Output of a DFT surrogate for known or invented materials

When the copper nickel tin germanide Cu₂Ni₂SnGe [#71] is calculated with ML-r2SCAN (remark: without LO-TO splitting), the highest-frequency Γ mode without LO–TO splitting is 279 1/cm.
We ran ML-r2SCAN+rVV10 with HSE06 band edges on I4/mmm Gd2BiO2(101) on P-3m1 SrHg2Sb2(0001) (remark: this method failed a lab check; 4f levels left out) and found that its Ec − EF at the interface is -0.09 eV.
When amorphous Sb39Al32Y29 oxide is calculated with ML-r2SCAN (remark: a learned potential made the glass), the predicted bandgap energy with band tails included is 3.30 eV.
When the yttrium cobalt boride Y₅Co₂B₆ [#166] is calculated with ML-r2SCAN, the formation energy per atom is -0.50 eV per atom.
When the silver niobate/K₀.₅Na₀.₅Ta₀.₅Nb₀.₅O₃ heterojunction grown on KTaO₃(001) is calculated with an ML model of a dielectric-dependent hybrid+SOC (remark: this method failed a lab check), the conduction-band offset (K₀.₅Na₀.₅Ta₀.₅Nb₀.₅O₃ minus AgNbO₃) is 0.37 eV.
We ran ML-r2SCAN on Sc in Cu at 450 K and found that its free energy change per solute atom on segregation from the bulk to grain boundaries is -0.86 eV.
When monolayer PbI2 on Sb(0001) is calculated with ML-r2SCAN+rVV10, the unrelaxed separation energy per unit area is 0.19 J/m^2.
We ran ML-r2SCAN on Ca₁₀(PO₄)₆S [#147] and found that its static k value is 11.9.
When the LaAlₓSc₁₋ₓO₃ (x = 0.5)/Ba₀.₅Ca₀.₅Sn₀.₇₅Ge₀.₂₅O₃ heterojunction grown on BaTi₀.₂₅Ge₀.₇₅O₃(001) is calculated with an ML model of a dielectric-dependent hybrid+SOC (remark: this method failed a lab check), the conduction-band offset (Ba₀.₅Ca₀.₅Sn₀.₇₅Ge₀.₂₅O₃ minus LaAl₀.₅Sc₀.₅O₃) is -3.14 eV.
We ran ML-r2SCAN+rVV10 on a dilute Ge solute in P [Cmce] and found that its solution enthalpy referenced to the pure solute element is 0.67 eV.
We ran ML-r2SCAN on a (130)-oriented surface of titanium vanadium nitride Ti₄VN₅ [#71] and found that its specific surface energy is 1.50 J/m^2.
We ran ML-r2SCAN on a-Y₀.₃₈Si₀.₃₁La₀.₃₁O₁.₆₆ (remark: a learned potential made the glass) and found that its predicted bandgap energy with band tails included is 4.39 eV.
When the gallium arsenide/cadmium selenide heterojunction grown on In₀.₆₂₅Ga₀.₃₇₅P(110) is calculated with ML-HSE06+SOC (remark: this method failed a lab check), the conduction-band offset (CdSe minus GaAs) is -0.37 eV.
When the barium gold carbide Ba₈AuC₂ [#141] is calculated with ML-r2SCAN+rVV10, the formation energy per atom is -0.07 eV per atom.
We ran ML-r2SCAN on a (001)-oriented surface of yttrium thorium silicide Y₃Th₃Si₄ [#38] and found that its specific surface energy is 1.17 J/m^2.
We ran ML-r2SCAN on the hafnium scandium niobium boride HfSc₆Nb₁₁B₃₀ [#187] and found that its predicted VBM–CBM gap is 0.00 eV.
When the cubic PtAl(111)/monoclinic zinc pyrovanadate (111) interface is calculated with ML-r2SCAN+rVV10 (remark: this method failed a lab check), the work per unit area to separate the interface into two free surfaces is 1.88 J/m^2.
When Al₂Si₂O₇ [#15] is calculated with ML-HSE06 (remark: without LO-TO splitting), the highest-frequency Γ mode without LO–TO splitting is 1160 1/cm.
When Ba30Mg3Zn2Ga3Bi2 [P1] is calculated with ML-r2SCAN, the incompressibility is 12.1 GPa.
When Al on the Ga site (AlGa) in Ga₂₄ZrSi₇C₈N₂₄ [#8] is calculated with ML-HSE06 (remark: further charges may be stable), the (+/0) thermodynamic transition level above the valence band edge is 0.10 eV.
When a pair of Al_In and In_Al antisite defects in indium aluminum nitride InAlN₂ [#115] (charge: 0) is calculated with ML-r2SCAN, the energy required to interchange two atoms on nearby lattice sites is -0.17 eV.
We ran ML-r2SCAN on the Y-Mn-Ga-Sn compound YMn₆Ga₂Sn₄ [#191] and found that its G-modulus is 54 GPa.
When the calcium zinc hafnium oxide Ca₂₃ZnHf₄O₃₂ [#38] is calculated with ML-r2SCAN (remark: without LO-TO splitting), the highest-frequency Γ mode without LO–TO splitting is 619 1/cm.
We ran ML-r2SCAN+rVV10 with HSE06 band edges on titanium(0001)/1L-arsenene (remark: this method failed a lab check) and found that its Ec − EF at the interface is 1.14 eV.
We ran ML-HSE06+SOC on the In₀.₃₇₅Al₀.₀₆₂₅Ga₀.₅₆₂₅As₀.₁₂₅Sb₀.₈₇₅/In₀.₁₂₅Al₀.₈₇₅As₀.₆₈₇₅P₀.₃₁₂₅ heterojunction grown on In₀.₃₁₂₅Ga₀.₆₈₇₅As(110) (remark: this method failed a lab check) and found that its valence-band offset (In₀.₃₇₅Al₀.₀₆₂₅Ga₀.₅₆₂₅As₀.₁₂₅Sb₀.₈₇₅ minus In₀.₁₂₅Al₀.₈₇₅As₀.₆₈₇₅P₀.₃₁₂₅) is 1.56 eV.
When the rubidium molybdenum sulfide RbMoS₂ [#11] is calculated with ML-r2SCAN+rVV10, the incompressibility is 65 GPa.
When cubic holmium monotelluride (100) on top of trigonal thulium oxysulfide (0001) is calculated with ML-r2SCAN+rVV10 with HSE06 band edges (remark: this method failed a lab check; 4f levels left out), the Ec − EF at the interface is 0.67 eV.
We ran ML-r2SCAN on the (210) surface of Mn3Co20B6 [Fm-3m] and found that its workfunction is 4.44 eV.
We ran ML-r2SCAN+rVV10 with HSE06 band edges on cubic boron arsenide (110) on trigonal praseodymium(III) oxide (011̄1) (remark: 4f levels left out) and found that its valence-band offset (BAs minus Pr₂O₃) is 2.59 eV.
We ran ML-r2SCAN+rVV10 with HSE06 band edges on cobalt(101̄0)/1L-GaSe (remark: this method failed a lab check) and found that its Ec − EF at the interface is 0.76 eV.
When the Zr-Ti-Co-Mo compound Zr₃₂Ti₂₁Co₁₆Mo₃ [#25] is calculated with ML-r2SCAN, the predicted VBM–CBM gap is 0.00 eV.
We ran ML-r2SCAN on TaTi₁₀TcNi₂Ir₂ [#115] and found that its G-modulus is 76 GPa.